1. TaZnCu₂BiO₆ (P1̄): ML-DD-r2SCANH with spin-orbit coupling energy by which the lowest direct gap exceeds the band gap with the DD-r2SCANH functional 0.11 eV
2. PbMgO₃ (Pm3̄m): ML-DD-r2SCANH with spin-orbit coupling energy by which the lowest direct gap exceeds the band gap with the DD-r2SCANH functional 0.20 eV
3. K₂Cd₂O₃ (P2₁/c): ML-DD-r2SCANH with spin-orbit coupling energy by which the lowest direct gap exceeds the band gap with the DD-r2SCANH functional 0.00 eV
4. YAg₃Hf₂O₇ (P6₃/m): ML-DD-r2SCANH with spin-orbit coupling energy by which the lowest direct gap exceeds the band gap with the DD-r2SCANH functional 0.02 eV
5. Gd2O2Te (Amm2): ML-DD-r2SCANH with spin-orbit coupling energy by which the lowest direct gap exceeds the band gap with the DD-r2SCANH functional 0.34 eV
6. P₄SiSe₈ (F4̄3m): ML-DD-r2SCANH with spin-orbit coupling energy by which the lowest direct gap exceeds the band gap with the DD-r2SCANH functional 0.49 eV
7. Na3Sr3GaAs4 (P63mc): ML-DD-r2SCANH with spin-orbit coupling energy by which the lowest direct gap exceeds the band gap with the DD-r2SCANH functional 0.00 eV
8. Ca₆Y₆HfTe₁₅S₂ (P3̄m1): ML-DD-r2SCANH with spin-orbit coupling energy by which the lowest direct gap exceeds the band gap with the DD-r2SCANH functional 0.16 eV
9. BeNb₃V₄Zn₃SbO₂₄ (R3̄m): ML-DD-r2SCANH with spin-orbit coupling energy by which the lowest direct gap exceeds the band gap with the DD-r2SCANH functional 0.02 eV
10. Li2HfMoO6 (P21/c): ML-DD-r2SCANH with spin-orbit coupling energy by which the lowest direct gap exceeds the band gap with the DD-r2SCANH functional 0.03 eV
11. BaMn2BiAs (I4mm): ML-DD-r2SCANH with spin-orbit coupling energy by which the lowest direct gap exceeds the band gap with the DD-r2SCANH functional 0.05 eV
12. Os₄ZnAl₆Si (P2): ML-DD-r2SCANH with spin-orbit coupling energy by which the lowest direct gap exceeds the band gap with the DD-r2SCANH functional 0.27 eV
13. CuBeGaSi₂S₇ (P3₁): ML-DD-r2SCANH with spin-orbit coupling energy by which the lowest direct gap exceeds the band gap with the DD-r2SCANH functional 0.05 eV
14. Ba2CdS3 (Pnma): ML-DD-r2SCANH with spin-orbit coupling energy by which the lowest direct gap exceeds the band gap with the DD-r2SCANH functional 0.00 eV
15. Rb6In2GaCu3Se16 (P-1): ML-DD-r2SCANH with spin-orbit coupling energy by which the lowest direct gap exceeds the band gap with the DD-r2SCANH functional 0.03 eV
16. K₂WSe₄ (Pnma): ML-DD-r2SCANH with spin-orbit coupling energy by which the lowest direct gap exceeds the band gap with the DD-r2SCANH functional 0.02 eV
17. SrV₂S₆ (P3̄1m): ML-DD-r2SCANH with spin-orbit coupling energy by which the lowest direct gap exceeds the band gap with the DD-r2SCANH functional 0.10 eV
18. HoCrO4Br (C2/m): ML-DD-r2SCANH (remark: 4f levels left out) energy by which the lowest direct gap exceeds the band gap with the DD-r2SCANH functional 0.21 eV
19. Ba3Ge4P6 (P21/m): ML-DD-r2SCANH with spin-orbit coupling energy by which the lowest direct gap exceeds the band gap with the DD-r2SCANH functional 0.05 eV
20. Cd₆TeSeS₄ (Cm): ML-DD-r2SCANH with spin-orbit coupling energy by which the lowest direct gap exceeds the band gap with the DD-r2SCANH functional 0.00 eV
21. TaV3O10 (P-4m2): ML-DD-r2SCANH with spin-orbit coupling energy by which the lowest direct gap exceeds the band gap with the DD-r2SCANH functional 0.04 eV
22. NbV₅O₁₅ (Pmn2₁): ML-DD-r2SCANH with spin-orbit coupling energy by which the lowest direct gap exceeds the band gap with the DD-r2SCANH functional 0.12 eV
23. GeV2S4 (P21/m): ML-DD-r2SCANH with spin-orbit coupling energy by which the lowest direct gap exceeds the band gap with the DD-r2SCANH functional 0.07 eV
24. Ca₂HfZrO₆ (R3): ML-DD-r2SCANH with spin-orbit coupling energy by which the lowest direct gap exceeds the band gap with the DD-r2SCANH functional 0.03 eV
25. Ba₃Mg₂(BO₃)₃Br (C222₁): ML-DD-r2SCANH with spin-orbit coupling energy by which the lowest direct gap exceeds the band gap with the DD-r2SCANH functional 0.02 eV
26. YMnGa4HgS10 (P-4): ML-DD-r2SCANH with spin-orbit coupling energy by which the lowest direct gap exceeds the band gap with the DD-r2SCANH functional 0.03 eV
27. LiNO₃ (C2/c): ML-DD-r2SCANH energy by which the lowest direct gap exceeds the band gap with the DD-r2SCANH functional 0.09 eV
28. Ag2CdSiSeS3 (Pc): ML-DD-r2SCANH with spin-orbit coupling energy by which the lowest direct gap exceeds the band gap with the DD-r2SCANH functional 0.12 eV
29. MgSe (Cmmm): ML-DD-r2SCANH with spin-orbit coupling energy by which the lowest direct gap exceeds the band gap with the DD-r2SCANH functional 0.03 eV
30. TiGe2O6 (C2): ML-DD-r2SCANH energy by which the lowest direct gap exceeds the band gap with the DD-r2SCANH functional 0.09 eV
31. Zr₂Tl₃Cu₃Ag₄Te₁₂ (I4̄2d): ML-DD-r2SCANH with spin-orbit coupling energy by which the lowest direct gap exceeds the band gap with the DD-r2SCANH functional 0.08 eV
32. Li₅PO₅ (C2/m): ML-DD-r2SCANH with spin-orbit coupling energy by which the lowest direct gap exceeds the band gap with the DD-r2SCANH functional 0.20 eV